# Learned estimates of DFT results for known or invented materials

The (11-20) surface of MgNi3O4 (space group R3m) was studied in ML-r2SCAN, where its surface energy γ equals 1.63 J/m².
a (001)-oriented tetragonal Mn₂ZrSi surface (space group I4/mmm, tetragonal) was studied in ML-r2SCAN, where its surface energy γ equals 1.67 J/m².
Within ML-r2SCAN, a (101)-oriented tetragonal ordered KHf₀.₇₅Ti₂.₂₅N₄ surface (space group P4mm, tetragonal) is found to have a surface energy γ of 1.24 J/m².
a (211)-oriented tetragonal CaY₃Al₂₄Pt₁₄ surface (space group I4mm, tetragonal) was studied in ML-r2SCAN, where its surface energy γ equals 1.49 J/m².
Within ML-r2SCAN, a (100)-oriented cubic GdIn₄Sn surface (space group F-43m, cubic) is found to have a surface energy γ of 0.52 J/m².
Within ML-r²SCAN+rVV10, a (110)-oriented tetragonal ordered ZnSn₀.₅Ge₀.₅As₂ surface (space group I-42m, tetragonal) is found to have a surface energy γ of 0.82 J/m².
Within ML-r2SCAN, a (211)-oriented cubic Pd₃Bi₂S₂ surface (space group I2₁3, cubic) is found to have a surface energy γ of 0.64 J/m².
Within ML-r²SCAN+rVV10, a (10-11)-oriented rhombohedral Ga₃AsS₃ surface (space group R3m, rhombohedral) is found to have a surface energy γ of 0.73 J/m².
The (321) surface of LiGeZn3 (space group P213) was studied in ML-r2SCAN, where its surface energy γ equals 0.69 J/m².
The (001) surface of BiAsS3 (space group P21/c) was studied in ML-r2SCAN, where its surface energy γ equals 0.16 J/m².
Within ML-r2SCAN, a (110)-oriented monoclinic Ba₃NiSn₂O₈ surface (space group C2/c, monoclinic) is found to have a surface energy γ of 0.96 J/m².
a (101)-oriented tetragonal NiRuMg₂ surface (space group P4/mmm, tetragonal) was studied in ML-r2SCAN, where its surface energy γ equals 1.69 J/m².